Table 1. Selected properties of Ca3Sn0.15Pb0.85N. ML-estimated volume resistivity: 14 μΩ-cm